O-form phosphoric anhydride, Cl on the O site (ClO) / ML-r2SCAN with HSE06 band edges (remark: further charges may be stable) / E(1+/0) - E$_{VBM}$ 4.63 eV
LuGaHfO$_{5}$ (space group P2/m, no. 10), native O interstitial (O$_{i}$) / ML-HSE06 (remark: further charges may be stable) / E(1+/0) - E$_{VBM}$ 0.98 eV
P-copper(I) tetrathiomolybdate, F on the S site (FS) / ML-r2SCAN+rVV10 with HSE06 band edges (remark: further charges may be stable) / E(1+/0) - E$_{VBM}$ 0.91 eV
C10H8N6Se2Zn (space group Cmce), S on N's site / ML-r2SCAN+rVV10 with HSE06 band edges (remark: further charges may be stable) / E(1+/0) - E$_{VBM}$ 1.59 eV
Ag2InGaO4 (space group P-3m1), Sn on In's site / ML-HSE06 (remark: further charges may be stable) / E(1+/0) - E$_{VBM}$ 1.68 eV
SrMg3SnN4 (space group I41/a), C on N's site / ML-HSE06 (remark: further charges may be stable) / E(1+/0) - E$_{VBM}$ 0.74 eV
Y$_{2}$O$_{2}$Te (yttrium oxytelluride) (space group I4/mmm, no. 139), F on the Te site (FTe) / ML-r2SCAN with HSE06 band edges (remark: further charges may be stable) / E(1+/0) - E$_{VBM}$ 1.56 eV
MgGa2Se2S2 (space group R-3m), Al on Mg's site / ML-r2SCAN+rVV10 with HSE06 band edges (remark: further charges may be stable) / E(1+/0) - E$_{VBM}$ 2.42 eV
AuAsO4 (space group C2/c), Mo on As's site / ML-DD-RSH-CAM (remark: further charges may be stable) / E(1+/0) - E$_{VBM}$ 3.12 eV
BeGaSiN3 (space group Cc), N vacancy / ML-HSE06 (remark: further charges may be stable) / E(1+/0) - E$_{VBM}$ 3.94 eV
Ba2SnO4 (space group I4/mmm), Gd on Ba's site / ML-HSE06 (remark: further charges may be stable; 4f levels left out) / E(1+/0) - E$_{VBM}$ 4.37 eV
ZnBe3Se4 (space group P-43m), Se on Zn's site / ML-r2SCAN with HSE06 band edges (remark: further charges may be stable) / E(1+/0) - E$_{VBM}$ 0.95 eV
InGaO3 (space group P63/mmc), interstitial H / ML-DD-RSH-CAM (remark: further charges may be stable) / E(1+/0) - E$_{VBM}$ 4.55 eV
RbDyS$_{2}$ (space group R$\bar{3}$m, no. 166), Cl on the S site (ClS) / ML-HSE06 (remark: further charges may be stable; 4f levels left out) / E(1+/0) - E$_{VBM}$ 3.18 eV
K3NbSe4 (space group Pnma), Ta on Nb's site / ML-HSE06 (remark: further charges may be stable) / E(1+/0) - E$_{VBM}$ 0.03 eV
Ca$_{2}$ZrO$_{4}$ (space group P4$_{1}$22, no. 91), missing O atom (VO) / ML-DD-RSH-CAM (remark: further charges may be stable) / E(1+/0) - E$_{VBM}$ 5.46 eV
ordered Mg$_{0.25}$Hg$_{0.25}$Zn$_{0.5}$Se (space group I$\bar{4}$2m, no. 121), Al on the Mg site (AlMg) / ML-HSE06 (remark: further charges may be stable) / E(1+/0) - E$_{VBM}$ 1.97 eV
ordered InAs$_{0.5}$P$_{0.5}$ (space group I$\bar{4}$2d, no. 122), H interstitial defect (H$_{i}$) / ML-r2SCAN+rVV10 with HSE06 band edges (remark: further charges may be stable) / E(1+/0) - E$_{VBM}$ 0.91 eV
Hg$_{3}$Se$_{2}$S (space group Cc, no. 9), native S interstitial (S$_{i}$) / ML-HSE06 (remark: further charges may be stable) / E(1+/0) - E$_{VBM}$ 0.15 eV
Ag2UCl8 (space group I4/mmm, #139), missing Cl atom / ML-HSE06 (remark: further charges may be stable) / E(1+/0) - E$_{VBM}$ 0.76 eV
Al$_{4}$C$_{3}$ (tetraaluminium tricarbide) (space group R$\bar{3}$m, no. 166), Mg on the Al site (MgAl) / ML-HSE06 (remark: further charges may be stable) / E(1+/0) - E$_{VBM}$ 0.01 eV
Mg$_{2}$C (magnesium methanide) (space group Fm$\bar{3}$m, no. 225), missing C atom (VC) / ML-DD-RSH-CAM (remark: further charges may be stable) / E(1+/0) - E$_{VBM}$ 1.42 eV
ScSe$_{2}$ (space group C2/m, no. 12), H interstitial defect (H$_{i}$) / ML-r2SCAN with HSE06 band edges (remark: further charges may be stable) / E(1+/0) - E$_{VBM}$ 0.87 eV
ordered CdSe$_{0.5}$S$_{0.5}$ (space group P$\bar{4}$m2, no. 115), Pr on the Cd site (PrCd) / ML-r2SCAN+rVV10 with HSE06 band edges (remark: further charges may be stable; 4f levels left out) / E(1+/0) - E$_{VBM}$ 1.73 eV